Estimates for ideal, clean interfaces

We ran ML-r2SCAN+rVV10 on P-6m2 WN(0001) on R3m InSe(0001) (remark: this method failed a lab check: work of separation) and found that its work of separation is 1.39 J/m^2.